Output of a DFT surrogate for known or invented materials (not first-principles results):

In0.1875Al0.8125Sb–AlAs0.125Sb0.875 heterointerface, (001) orientation, at the in-plane lattice constant of GaAs | ML-HSE06 with spin–orbit coupling (remark: this method failed a lab check) | electron barrier from the first layer into the second 0.07 eV
ZnHgS2 (Cm, #8) | ML-DFT-r2SCAN | mean lattice thermal conductivity with one isotope of each element at 300 K by the Boltzmann equation in r2SCAN 1.36 W/(m K)
gallium arsenide–Al0.3125Ga0.6875P0.125Sb0.875 heterointerface, (001) orientation, at the in-plane lattice constant of GaAs | ML-HSE06 with spin–orbit coupling (remark: this method failed a lab check) | electron barrier from the first layer into the second 0.14 eV
ZnAg2GeTe4 (I-4, #82) | ML-DFT-HSE06 | electronic permittivity 9.9
indium phosphide–aluminum arsenide heterointerface, (001) orientation, at the in-plane lattice constant of InP | ML-HSE06 with spin–orbit coupling (remark: this method failed a lab check) | electron barrier from the first layer into the second 0.33 eV
CaZrC2 (P6_3/mmc, #194), (10-11) facet | ML-DFT-r2SCAN | work function 2.70 eV
TaNi2 on 4H-SiC(0001) | ML-DFT-r2SCAN | interface energy 1.62 J/m²
CaSr2Te3 (P-3m1, #164) | ML-DFT-r2SCAN | mean linear thermal expansion at 300 K 14.0 ppm/K